Calculated results with some random noise added

θ-alumina, migration of the germanium interstitial, neutral by approximate r²SCAN → migration energy along [0 1 0] 0.62 eV
wurtzite beryllium oxide, migration of the antimony interstitial, +3 charge state by approximate r²SCAN (remark: In r2SCAN a form with the displaced host atom further from the guest, or the host further rearranged, lies up to 0.1 eV below the lowest compact form) → 3D migration barrier 2.19 eV
rutile germanium dioxide, migration of the silver interstitial, +2 charge state, unpaired electrons: 1 by approximate HSE06 → migration energy along [0 0 1] 0.41 eV
3C-silicon carbide, migration of the cobalt interstitial, +1 charge state, unpaired electrons: 2 by approximate r²SCAN → 3D migration barrier 1.68 eV